## a-As₁₄Te₂₆Se₆₀ (at.%)
ML-r²SCAN+rVV10 results
remark: a learned potential made the glass
density (d): 4.8 g/cm^3

## SrCuO₂ (P4/mmm)
ML-r2SCAN results
estimated Eg: 0.1 eV

## ordered Cs₂NaAl₀.₂₅In₀.₇₅Sb₂ (P1̄)
ML-r²SCAN+rVV10 results
average lattice thermal conductivity κL at 300 K without isotope scattering (Boltzmann transport equation, r2SCAN): 0.4 W/m·K

## CrOSe (P3m1)
ML-r²SCAN+rVV10 results
shear modulus: 31 GPa

## NiPd₁₄Sb(010) slab (Amm2)
ML-r²SCAN+rVV10 results
work function φ: 5.0 eV

## BaTa2O6 (P4/m), Cl on O's site
ML-r²SCAN with HSE06 band edges results
remark: further charges may be stable
(0/+) thermodynamic transition level above the valence band edge: 4.0 eV

## a-(ZrO₂)₀.₆₄₈(Bi₂O₃)₀.₁₃₆(TiO₂)₀.₂₁₆
ML-r²SCAN with HSE06's shift results
remark: a learned potential made the glass; this method failed a lab check
estimated optical gap E_opt from Tauc extrapolation: 3.9 eV

## Na₂Co₂NiTe₁₀(101̄) slab (P2/c)
ML-LDA results
work function φ: 4.7 eV

## Sr₄CdNi₅O₁₃ (I4̄2m)
ML-r2SCAN results
average lattice thermal conductivity κL at 300 K without isotope scattering (Boltzmann transport equation, r2SCAN): 2.1 W/m·K

## Ac₃Cu₃Sb₄ (I4̄3d)
ML-r²SCAN+rVV10 results
ΔHf: -0.9 eV atom⁻¹

## Au₂CaPdPt₈ (R3̄m)
ML-r2SCAN results
ΔHf: -0.3 eV atom⁻¹

## D022 NbGa₃
ML-r2SCAN results
electrical resistivity at 300 K: 25 μΩ cm